Estimated by a model fitted to DFT

I4/mmm Sr4P2O(001) on Fm-3m MgO(100) was studied in estimated r2SCAN+rVV10, where its work of separation equals 0.5 J/m².
the interface between titanium aluminide (101) and Sr-terminated strontium molybdate(IV) (001) was studied in estimated r2SCAN+rVV10 (remark: this method has passed no lab check, and failed one on pairs that react), where its work of separation equals 1.3 J/m².
Within estimated r2SCAN+rVV10, the PtSb(10-11)/YPo(100) interface is found to have a work of separation of 2 J/m².
Within estimated r2SCAN+rVV10, the technetium(10-10)/AlInP₂(112) [zincblende (110)] interface (remark: this method failed a lab check: work of separation) is found to have a work of separation of 2.6 J/m².
Within estimated r2SCAN+rVV10, the technetium(0001)/barium hexafluoronickelate(IV) (10-10) interface (remark: this method failed a lab check: work of separation) is found to have a work of separation of 2 J/m².
P6/mmm LaZn5(10-10) on P21212 Pd7Se4(110) was studied in estimated r2SCAN+rVV10, where its work of separation equals 3.1 J/m².
Within estimated r2SCAN+rVV10, the zirconium dihydride (112)/VTc(110) interface is found to have a work of separation of 3.1 J/m².
the LaMg₃(110)/ferroelectric orthorhombic zirconia(110) interface was studied in estimated r2SCAN+rVV10 (remark: this method failed a lab check: work of separation), where its work of separation equals 1.9 J/m².
Within estimated r2SCAN+rVV10, the Ga₄GeO₈(20-1)/indium arsenide (111)A interface is found to have a work of separation of 1.1 J/m².
Pm-3m TbHg(110) on Pm-3m LuPd(100) was studied in estimated r2SCAN+rVV10, where its work of separation equals 2.4 J/m².
Fm-3m Th(111) on P6/mmm ZrB2(10-11) was studied in estimated r2SCAN+rVV10, where its work of separation equals 3 J/m².
P63/mmc La(0001) on I4/mmm Sr2ZnN2(001) was studied in estimated r2SCAN+rVV10 (remark: this method failed a lab check: work of separation), where its work of separation equals 1.5 J/m².
Within estimated r2SCAN+rVV10, Im-3m Na(110) on P4/mmm MnPd(110) is found to have a work of separation of 1.5 J/m².
Within estimated r2SCAN+rVV10, the trinickel diselenide (01-12)/iron palladium (101) interface is found to have a work of separation of 1.8 J/m².
the titanium disilicide (111) [Fddd]/lithium cyanamide (100) interface was studied in estimated r2SCAN+rVV10 (remark: this method failed a lab check: work of separation), where its work of separation equals 0.6 J/m².
the interface between tungsten(110) and Sr-terminated strontium hafnate (101) was studied in estimated r2SCAN+rVV10 (remark: this method failed a lab check: a work of adhesion's change between two substrates), where its work of separation equals 1.2 J/m².
the dizirconium silicide (001)/iron diphosphide (010) interface was studied in estimated r2SCAN+rVV10 (remark: this method failed a lab check: work of separation), where its work of separation equals 3.5 J/m².
Within estimated r2SCAN+rVV10, P6/mmm TaB2(10-11) on I4/mmm TaNi2(110) is found to have a work of separation of 4.4 J/m².
Within estimated r2SCAN+rVV10, the iron rhodium (110)/titanium disilicide (001) [Fddd] interface is found to have a work of separation of 3.7 J/m².
P42/nmc ZrO2(100) on Cmc21 Ca3Ti2O7(100) was studied in estimated r2SCAN+rVV10, where its work of separation equals 1.2 J/m².
Pm-3m YMg(100) on Fm-3m NdS(100) was studied in estimated r2SCAN+rVV10, where its work of separation equals 1.3 J/m².
Within estimated r2SCAN+rVV10, the tungsten disulfide (0001)/thallium indium ditelluride (100) interface is found to have a work of separation of 0.2 J/m².
the HfRu(111)/Sr₃As₄(010) interface was studied in estimated r2SCAN+rVV10 (remark: this method failed a lab check: work of separation), where its work of separation equals 2.5 J/m².
Within estimated r2SCAN+rVV10, the vanadium(111)/cubic zirconia(110) interface (remark: this method failed a lab check: work of separation) is found to have a work of separation of 3 J/m².